Learned estimates of DFT results (not calculations):

When amorphous Sc0.8Zn0.2O1.4 on SiGe3 is calculated with ML-r2SCAN with hybrid band edges (remark: a learned potential made the glass; this method failed a lab check), the electron injection barrier is 2.16 eV.